| Crystal | Space group | Case | Functional | Remark | Valence band maximum below the vacuum level [eV] |
|---|---|---|---|---|---|
| Sr2Cu3O4Br2 | I4/mmm | (001) face, from the bulk band edges | ML-r2SCAN | - | 5.40 |
| AgCdScSe3 | Cm | (010) face, from the bulk band edges | ML-HSE06 | - | 5.90 |
| BaCaSbF7 | P2/c | (111) face, from the bulk band edges | ML-r2SCAN+U | - | 6.86 |
| zinc selenate (ZnSeO4) | Cmcm | (010) face, from the bulk band edges | ML-r2SCAN+U | - | 9.04 |
| AuHg2AlS4 | I-42m | (101) surface, from the bulk band edges | ML-HSE06 | - | 6.35 |
| Ba5Ir2O9 | P321 | (10-10) face, from the bulk band edges | ML-HSE06 | - | 2.81 |
| CuBe4CoO6 | P-3m1 | (01-12) face, from the bulk band edges | ML-HSE06 | - | 5.96 |
| As2SiO5 | Cmc21 | (010) surface, from the bulk band edges | ML-r2SCAN | - | 6.72 |
| Si2TeS3 | P222_1 | (101) face, from the bulk band edges | ML-r2SCAN | - | 6.37 |
| YSe3O9 | Cc | (010) surface, from the bulk band edges | ML-HSE06 | - | 8.46 |
| In2Sn2O7 | Fmmm | (111) face, from the bulk band edges | ML-r2SCAN | - | 7.21 |
| LiRhS2 | P3m1 | (11-20) face, from the bulk band edges | ML-r2SCAN+rVV10 | - | 5.39 |
| Sc(ReO3)F | P2_1/m | (001) face, from the bulk band edges | ML-r2SCAN | - | 5.46 |
| SrS2 | I4/mcm | (100) surface, from the bulk band edges | ML-r2SCAN | - | 4.17 |
| CdZnS2 | I-42d | (100) face, from the bulk band edges | ML-r2SCAN | - | 6.31 |
| SnAs5P | C2/m | (100) surface, from the bulk band edges | ML-HSE06 | - | 4.80 |
| tin(IV) selenite (Sn(SeO3)2) | P2_1/c | (010) face, from the bulk band edges | ML-HSE06 | - | 9.82 |
| TlSrNbO4 | Pnma | (101) surface, from the bulk band edges | ML-r2SCAN | - | 5.68 |
| strontium nickelate (SrNiO3) | P6_3cm | (10-10) face, from the bulk band edges | ML-r2SCAN+U | - | 4.54 |
| CeIn3Br6 | P2_1/c | (11-1) face, from the bulk band edges | ML-r2SCAN+rVV10 | - | 5.49 |
| Li3Tb3Se4S2 | P1 | (001) face, from the bulk band edges | ML-r2SCAN | 4f levels left out | 5.16 |
| Na4Mg2Si3CO12 | C2/c | (110) face, from the bulk band edges | ML-HSE06 | - | 7.01 |
| CdBe4Te5 | I-4m2 | (100) face, from the bulk band edges | ML-r2SCAN+rVV10 | - | 5.18 |
| BaGeB2S6 | P1 | (001) face, from the bulk band edges | ML-HSE06 | - | 6.27 |
| CsGdS2 | R-3m | (10-14) face, from the bulk band edges | ML-HSE06 | - | 4.99 |
| MnMo2F12 | P-1 | (011) face, from the bulk band edges | ML-HSE06 | - | 8.52 |
| Ba3Hf2S7 | I4/mmm | (001) surface, from the bulk band edges | ML-HSE06 | - | 4.74 |
| Mg3MoPd3O12 | R3m | (10-11) face, from the bulk band edges | ML-r2SCAN | - | 6.99 |
| PbAuAsO4 | P2/c | (111) surface, from the bulk band edges | ML-HSE06 | - | 6.48 |
| LiGeBS4 | I-4 | (101) face, from the bulk band edges | ML-r2SCAN+rVV10 | - | 6.43 |
| BaCuTiTe3 | Cmcm | (001) face, from the bulk band edges | ML-HSE06 | - | 4.45 |
| Ra7Zn5PtO14 | P-1 | (010) face, from the bulk band edges | ML-HSE06 | - | 3.70 |